formula	space group	theory	remark	result
P63/mmc La(0001) on Fm-3m CaO(100), fit 2	-	ML-r²SCAN+rVV10 with HSE06 band edges	this method failed a lab check	electron barrier 1.1 eV
a-Ga8Si13As12Te67 (at.%)	-	an ML model of a learned potential	-	density 5.0 g/cm³
BL ZrTiS4	-	ML-r²SCAN+rVV10	this method failed a lab check	work of separation 0.30 J/m²
PdTe (10-11) deposited on Si (110)	-	ML-r²SCAN+rVV10	this method failed a lab check	work of separation 2.0 J/m²
α-silicon nitride-structured Si3N4 (0001) covered by CuPd (110)	-	ML-r²SCAN+rVV10 with HSE06 band edges	-	electron barrier 4.2 eV
FeIr5 (110) surface	Cmmm	ML-r2SCAN	-	surface energy 2.9 J/m2
ZrC (100)–1L-SnS2 interface	-	ML-r²SCAN+rVV10 with HSE06 band edges	this method failed a lab check	electron barrier 0.1 eV
CuCr(CN)4 (001) surface	Cmcm	an ML model of the study of adsorption in HSE06 (starting from r²SCAN's structures)	-	adsorption energy of H by HSE06 -0.1 eV
Immm Na2PtO2(001) on Pnnm FeAs2(010), fit 2	-	ML-r²SCAN+rVV10 with HSE06 band edges	-	valence offset (film less substrate) 0.1 eV
FrPd2Cl8	P2/m	ML-r²SCAN+rVV10	-	energy of formation -0.9 eV/atom
TiSi (001) deposited on CaMg2As2 (0001)	-	ML-r²SCAN+rVV10 with HSE06 band edges	this method failed a lab check	electron barrier 0.9 eV
MnNbAl2GaAs	P-4m2	ML-r2SCAN	-	plasma frequency 1.7 eV